- GaVO4 [I41/a]: ML-r²SCAN density-of-states mass md* for holes 7.5 m_e
- barium nickel platinum arsenide Ba2NiPt3As4 [P-4m2, no. 115]: ML-r²SCAN N(EF) 0.592 per eV per atom
- Bi2LaO4I [P4/mmm, no. 123]: ML-r²SCAN electron effective mass in the ab plane 0.192 m_e
- CaHfB2O6 [R-3c, no. 167]: ML-r2SCAN shifted to the HSE06 gap refractive index for 589 nm light polarised parallel to the c-axis 1.72
- Sr7MgGa8Ge8 [R3m]: ML-r²SCAN imaginary part of the dielectric constant due to interband transitions at 1.5 eV 14.0
- molybdenum platinum silicide MoPt2Si3 [Pmc21, no. 26]: ML-r²SCAN imaginary part of the dielectric constant due to interband transitions at 1 eV 10.0
- YGeSb2 [P4/n, no. 85]: ML-r²SCAN highest lattice vibrational frequency 208 cm^-1
- cerium indium nitride Ce6In2N [I4/mmm, no. 139]: ML-r²SCAN elastic modulus c13 29 GPa
- hexagonal Ti2GaN (0001)/orthorhombic InGaN2 (010) [wurtzite (10-10)] interface: ML-r2SCAN+rVV10 with HSE06 band edges (remark: this method failed a lab check) EF − Ev at the interface 1.68 eV
- holmium indium nitride Ho7In3N2 [Cmmm, no. 65]: ML-r²SCAN vibrational contribution to the free energy at 600 K -183 meV/atom
- CoTeSe2 [C2/m, no. 12]: ML-r²SCAN absorption cross section per unit volume of a small sphere in water from 700 to 1350 nm 5.11 μm²/μm³
- sodium cobalt bismuth oxide NaCo4Bi9O20 [P-1, no. 2]: ML-r2SCAN+U vibrational energy at 0 K 52.0 meV/atom
- Cu7In14Ti8As7Se17 [I-43m, no. 217], at 300 K: ML-r²SCAN lattice thermal diffusivity (D_lat) 0.70 mm²/s
- NiCa2Te4O10Br2 [P-1, no. 2]: ML-r2SCAN+U shifted to the HSE06 gap n∞ 2.03
- barium thorium phosphide BaThP2 [R-3m, no. 166]: ML-r2SCAN+rVV10 mh (∥ ab) 0.53 m_e
- zinc tin selenide ZnSn4Se5 [R-3m, no. 166]: ML-r2SCAN+rVV10 N(EF) 0.0207 per eV per atom